Within ML-r²SCAN and HSE06, monoclinic copper metaphosphate (CuP2O6) in C2/c, monoclinic is found to have a low-frequency dielectric constant of 5.4.
Within ML-r²SCAN+U and HSE06, tetragonal V2Cu8As2WO18 in I4/m, tetragonal is found to have a low-frequency dielectric constant of 16.
Within ML-r2SCAN, rhombohedral AgZn3Na3P3F19 in R3m, rhombohedral is found to have a low-frequency dielectric constant of 7.
Within ML-r2SCAN, tetragonal W7MoZr4O32 in P-42_1m, tetragonal is found to have a low-frequency dielectric constant of 11.
CsBi(PO4)2 in P-3 was studied in ML-r2SCAN, where its low-frequency dielectric constant equals 9.
Within ML-r²SCAN and r²SCAN+rVV10, orthorhombic Cs3OBr in Pnma, orthorhombic is found to have a low-frequency dielectric constant of 9.
Within ML-r²SCANh, triclinic Sn14CoHf7K2O45 in P1, triclinic is found to have a low-frequency dielectric constant of 13.
monoclinic hafnium pyroarsenate (HfAs2O7) in P2/c, monoclinic was studied in ML-PBE0, where its low-frequency dielectric constant equals 8.